Crystal & Symmetry & System & Method & Remark & Result \\
\hline
Zr2Co on 3C-SiC(001) & - & - & ML-r²SCAN & - & interfacial energy γ 1.27 J m-2 \\
TiZn$_{4}$InGaAg$_{4}$ & Cm & - & ML-r²SCAN & - & G 29.4 GPa \\
LaAlO$_{3}$/AgTaO$_{3}$ heterojunction, pseudomorphic on LaAlO$_{3}$(001) & - & - & an ML model of a dielectric-dependent hybrid+SOC & this method failed a lab check & band offset CBM(AgTaO$_{3}$) − CBM(LaAlO$_{3}$) -1.73 eV \\
(210)-oriented Li$_{2}$Ni(PO$_{4}$)F surface & Pnma & - & ML-r2SCAN+U+rVV10 & - & IP 6.57 eV \\
ML BiOCl on a ZrSiTe electrode & - & - & ML-r2SCAN+rVV10 & - & W$_{ad}$ (unrelaxed) 0.20 J m-2 \\
CaSn$_{4}$Se$_{5}$ & Immm & - & ML-HSE & - & clamped-ion dielectric permittivity ε(∞) 20.8 \\
bilayer HfNCl & - & - & ML-r2SCAN+rVV10 & this method failed a lab check & work of separation W$_{sep}$ 0.251 J m-2 \\
Hf$_{3}$Sb$_{4}$ & I$\bar{4}$3d & - & ML-r2SCAN+rVV10 & - & estimated band gap 0.00 eV \\
BL EuCl$_{2}$ & - & - & ML-r2SCAN+rVV10 & this method failed a lab check & work of separation W$_{sep}$ 0.305 J m-2 \\
(010)-oriented Mg$_{4}$CuO$_{5}$ surface & C2/m & from the bulk band edges & ML-r²SCAN & - & IP 4.20 eV \\
Ga$_{4}$BiAs$_{3}$ & P$\bar{4}$3m & - & ML-r²SCAN & - & B$_{0}$ 62 GPa \\
MnGaSbO5 & Pbam & - & ML-HSE & - & clamped-ion dielectric permittivity ε(∞) 3.80 \\
As & Cmce & - & ML-r2SCAN+rVV10 & - & average linear thermal expansivity at T = 300 K 9.7 ppm/°C \\
Hf$_{3}$Rh$_{5}$/GaSb(100) & - & - & ML-r2SCAN with HSE06 band edges & this method failed a lab check & electron injection barrier 0.39 eV \\
ML antimonene on a NiSi$_{2}$(111) electrode & - & - & ML-r2SCAN+rVV10 with HSE06 band edges & this method failed a lab check & electron injection barrier 0.89 eV \\
(Ge,Ac)O$_{x}$-inserted amorphous SiO$_{2}$/HfO$_{2}$ (inserted cations: 75% Ge, 25% Ac) & - & - & ML-r²SCAN & a learned potential made the glass; this method failed a lab check; the HfO2 is largely crystalline & shift in threshold voltage -0.255 V \\
CaLaY$_{6}$Os$_{6}$W$_{2}$ & R$\bar{3}$m & - & ML-r²SCAN & - & formation energy per atom -0.17 eV atom⁻¹ \\
(201)-oriented PtNb$_{2}$O$_{6}$ surface & P2$_{1}$/c & - & ML-r²SCAN & - & IP 6.20 eV \\
ZnP2 & P21/c & As on P's site & an ML model of the study of a defect (r2SCAN, against HSE06's band edges) & further charges may be stable & energy of formation of the defect with the Fermi energy at the gap centre, in the growth limit that favours it 0.07 eV \\
CaIrGa$_{4}$ & P$\bar{6}$2m & - & ML-r²SCAN & - & G 40.6 GPa \\
Ir(100)/cubic GaN(110) junction, lattice match 2 & - & - & ML-r2SCAN+rVV10 & this method failed a lab check & W$_{sep}$ 3.08 J m-2 \\
Ba$_{2}$HfS$_{4}$(001) on top of Ba$_{2}$OTe(001) & - & - & ML-r2SCAN+rVV10 with HSE06 band edges & - & band offset VBM(Ba$_{2}$HfS$_{4}$) − VBM(Ba$_{2}$OTe) -0.33 eV \\
crystalline Os on amorphous HfSiO4 & - & - & ML-r²SCAN & a learned potential made the glass & W$_{sep}$ (unrelaxed) 0.84 J m-2 \\
Co4RhGa5 & P4/mmm & - & ML-r²SCAN & - & estimated band gap 0.00 eV \\
Ta$_{2}$Ir$_{2}$AlSb & I$\bar{4}$2d & H at an interstitial site (H$_{\mathrm{i}}$), Δμ at the growth limit of lowest defect ΔH$_{f}$ & ML-r2SCAN with HSE06 band edges & further charges may be stable & formation energy with the Fermi level at midgap 1.18 eV \\
CaZr3Ni9N7 & R3m & - & ML-r²SCAN & - & B$_{0}$ 198 GPa \\
Mo3Os on SiGe(001) & - & - & ML-r2SCAN with HSE06 band edges & this method failed a lab check & electron injection barrier 0.69 eV \\
(01$\bar{1}$2)-oriented Cs$_{3}$B$_{12}$PtSO$_{23}$ surface & P$\bar{3}$m1 & - & ML-r²SCAN & - & specific surface energy 0.43 J m-2 \\
R-3m CuCrO2(1-102) on R-3m Ba3Nb2O8(01-12) & - & - & ML-r2SCAN+rVV10 with HSE06 band edges & - & band offset VBM(CuCrO$_{2}$) − VBM(Ba$_{3}$Nb$_{2}$O$_{8}$) 2.40 eV \\
Au$_{4}$GeBi & F$\bar{4}$3m & - & ML-r²SCAN & - & room-temperature resistivity 68 μΩ·cm \\
LaHfSbO$_{6}$ & P312 & Cr on the Hf site (CrHf) & ML-HSE & further charges may be stable & (0/1+) charge transition level above the VBM 1.08 eV \\
Y$_{3}$Ag$_{4}$Sn$_{4}$ & C2/m & - & ML-r²SCAN & - & intraband plasma energy at the r2SCAN level 2.97 eV \\